A fitted model's guesses for materials that may not exist:

When monoclinic Sn$_{4}$Ag$_{2}$Y$_{3}$ in C2/m is calculated with ML-r²SCAN, the plasma energy is 2.98 eV.
We ran ML-r²SCAN on tetragonal Mg$_{4}$SrGe$_{3}$ in P4/mmm and found that its plasma energy ħω_p (r2SCAN) is 1.44 eV.
When rhombohedral Fe$_{3}$Ti$_{12}$Y$_{2}$La$_{3}$Sr$_{2}$ in R$\bar{3}$m is calculated with ML-r²SCAN, the plasma energy is 1.90 eV.
When tetragonal Ca$_{4}$Rh in I4/m is calculated with ML-r²SCAN, the plasma energy is 3.16 eV.